These calculated values have been blurred a little, so none is exact

approximate r2SCAN predicts that Al migration by the interstitial mechanism in In2O3 in Ia-3 (bixbyite, charge +3) has a 3D migration barrier of 1.53 eV.
approximate r2SCAN predicts that Li migration by the vacancy mechanism in MgO in Fm-3m (rock-salt, on Mg's site, paired with a vacancy of Mg, charge -3) (remark: The guest and the vacancy have formal charges of one sign, so they may repel, and be kept together only by the definition) has a 3D migration barrier of 1.09 eV.
approximate r2SCAN gives diffusion of interstitial Fe in silicon (q=0, unpaired electrons: 2) a 3D migration barrier of 0.8 eV.
approximate r2SCAN gives vacancy-assisted diffusion of substitutional La on Al sites in alumina in R3̄c, #167 (corundum, q=-3) (remark: The lowest form has the vacancy as far from the guest as the definition allows, so they may repel, and be kept together only by the definition) a 3D migration barrier of 2.34 eV.
approximate HSE06 predicts that diffusion of interstitial Ga in aluminum nitride (q=+3) has an energy barrier for migration within the (0 0 1) plane of 1.81 eV.
approximate r2SCAN predicts that diffusion of interstitial W in gallium oxide in C2/m, #12 (β-phase, q=+6) (remark: r2SCAN's barrier changed by +0.30 eV from the smaller supercell to the larger, so it may not be converged in the cell's size; The r2SCAN search in 90 sites also met a path whose top is at only about 1.7 eV) has a migration barrier along [0 1 0] of 2.27 eV.
approximate HSE06 gives diffusion of interstitial Pd in zirconia in P2₁/c, #14 (monoclinic, q=+2) an energy barrier for migration within the (1 0 0) plane of 3.39 eV.
approximate r2SCAN gives Mn migration by the interstitial mechanism in WS2 in P63/mmc (bulk 2H, charge 0, unpaired electrons: 3) (remark: In r2SCAN, at the highest saddle, 1.0 electrons are in levels that lie above the host's conduction edge or under 0.15 eV below it, so they may be the host's, and the defect may not hold this charge there) an energy barrier for migration within the (0 0 1) plane of 0.24 eV.